AlAs0.625P0.375/Hg0.125Mg0.875S on ZnSe(001) was studied in ML-HSE06+SOC (remark: this method failed a lab check), where its hole barrier from the first layer into the second equals 1.6 eV.
the ThO2(111)/Nb(110) interface was studied in ML-r2SCAN+rVV10 (remark: this method failed a lab check), where its work of separation equals 1.5 J/m².
Within ML-r2SCAN, rhombohedral PSc2Sn (space group R-3m) is found to have a shear modulus of 45 GPa.
Within ML-r2SCAN+rVV10 with HSE06 band edges, a HoTl(111) contact to BaSi2O5(100) (remark: this method failed a lab check; 4f levels left out) is found to have an electron barrier of 0.6 eV.
Within ML-r2SCAN, BaAg2SiF8 (space group P2/m) is found to have a mean electron effective mass of 0.6 m_e.
Within ML-r2SCAN, monoclinic KN2NbO6 (space group Cc) is found to have a formation energy of -1.4 eV/atom.
Within ML-r2SCAN, a (100)-oriented surface of monoclinic IrNiRh4 (space group C2/c) is found to have a surface energy of 2.5 J/m2.
Ga in the Ag matrix (T = 550 K) was studied in ML-r2SCAN, where its free energy of segregation to grain boundaries equals -0.2 eV.
orthorhombic GaSiTa (space group Imma) was studied in ML-r2SCAN, where its plasma frequency equals 3.8 eV.
the interface between MgIr2 and 6H-SiC(000-1) was studied in ML-r2SCAN with HSE06 band edges (remark: this method failed a lab check), where its electron barrier equals 0.8 eV.
the YAl0.5Sc0.5O3/Ba0.5Sr0.5ZrO3 interface grown on AgNbO3(001) was studied in an ML model of a dielectric-dependent hybrid+SOC (remark: this method failed a lab check), where its hole barrier from the first layer into the second equals 0.4 eV.
Within an ML model of the study of adsorption in HSE06+D4 (starting from r2SCAN+rVV10's structures), a (111)-oriented surface of cubic CaNiPt6 (space group Fm-3m) is found to have an adsorption energy of H by HSE06+D4 of -0.9 eV.
Within ML-r2SCAN with HSE06 band edges, a fluorine-site vacancy (V_F) in monoclinic F7GeYb (space group P2_1) (in the growth regime where the defect forms most readily) (remark: further charges may be stable) is found to have a formation energy with Fermi level in mid gap of 0.4 eV.
Within ML-r2SCAN+rVV10, the PdBi2/ML BiOI contact is found to have a unrelaxed work of separation of 0.3 J/m².
Within ML-r2SCAN+rVV10 with HSE06 band edges, the corundum-type Al2O3(0001)/Ca(111) interface is found to have an electron barrier of 2.8 eV.
amorphous Ge11Te61Se28 (at.%) was studied in ML-r2SCAN+rVV10 (remark: a learned potential made the glass), where its Young's modulus equals 18 GPa.